Cu2MgSiTe3S (Cm), Ni on Mg's site, in the growth that favours it most by ML-r²SCAN+rVV10 with HSE06 band edges (remark: further charges may be stable) => E_f(q = +1, EF = E_VBM) 1.22 eV
Nb14Zn2Ga5Co6Sn (R-3m, No. 166) by ML-r2SCAN => ε″ (interband, 1 eV) 42.9
KGdS2 (R-3m, No. 166) by ML-r²SCAN+rVV10 shifted to the HSE06 gap => refractive index at 589 nm 2.28
HoMn6Si6 (P6/mmm) by ML-r2SCAN => elastic anisotropy (universal index) 0.119